Learned estimates of DFT results for real and hypothetical materials (not simulated directly)

## YGa3(0001) in #194
ML-r²SCAN+rVV10 results
E_surf: 1.32 J/m2

## SiO2(110) (I-42d)/YOF(0001) heterojunction
ML-r²SCAN+rVV10 with HSE06 band edges results
valence band offset ΔEv (positive if lower in YOF): -1.41 eV

## Li9Tb3Al6ZnRu2 in P4/mmm
ML-r2SCAN results
K0: 52 GPa

## Ti11Nb2Al3Si3C3 in #15
ML-r2SCAN results
bare plasma frequency ωpl: 2.04 eV

## Rh5Pt3 in #65
ML-OFR2 results
ΔEf: -0.02 eV atom⁻¹

## amorphous Co32Ni25Y43
ML-r2SCAN results
remark: a learned potential made the glass
energy of formation from the elements: -0.08 eV atom⁻¹

## Ag2GaGeTe4 in I-4
ML-r²SCAN+rVV10 results
ΔEf: -0.11 eV atom⁻¹

## ZnAl2SnP4 in #111
ML-r2SCAN results
shear modulus G: 48.1 GPa

## non-crystalline GeAsSe (atomic ratio Ge:As:Se = 59:24:17)
ML-r2SCAN results
remark: a learned potential made the glass
εs: 21.8

## Y6CSe3S2 in #12
ML-r2SCAN results
ΔEf: -1.96 eV atom⁻¹

## ordered SrTe0.5S0.5 in #156, missing Sr atom (v_Sr), in the growth limit that most favours this defect
ML-r²SCAN with HSE06 band edges results
remark: further charges may be stable
energy of defect formation with the Fermi level at the gap centre: 1.24 eV

## MnNiAs4O8 in #227
ML-r²SCAN+U results
electron effective mass: 1.74 m_e

## Zn2GeSiN4 in #82, Al incorporated on the Si sublattice (Al_Si)
ML-HSE06 results
remark: further charges may be stable
(0/+) donor level above the valence band: 0.11 eV

## Rb2ZnGeS4 in Fddd, (103) surface, from the bulk band edges
ML-r2SCAN results
ionization potential: 5.42 eV

## KTlInAlTe4 in #2
ML-r²SCAN+rVV10 results
remark: without LO-TO splitting
ω_max(Γ): 328 cm^-1

## PaAs2(101) in #62
ML-r2SCAN results
E_vac − EF: 4.37 eV